Predictions of a model fitted to DFT for real and hypothetical materials (not simulated directly).

| crystal | symmetry | method | result |
|---|---|---|---|
| orthorhombic Y<sub>3</sub>ZrMo<sub>12</sub>I<sub>8</sub> | Pbcn, orthorhombic | ML-r²SCAN | bulk resistivity at room temperature 88 micro-ohm cm |
| tetragonal Ca<sub>7</sub>Zn<sub>12</sub>Ga<sub>5</sub>Pd<sub>2</sub> | I4/mcm, tetragonal | ML-r²SCAN | formation energy per atom -0.45 eV/atom |
| TaRh4Cu3 | P4/mmm | ML-r²SCAN | modulus of rigidity 79 GPa |
| interface between NbPt<sub>2</sub> and c-BN(110) | - | ML-r²SCAN | areal energy density of the interface 3.95 J m⁻² |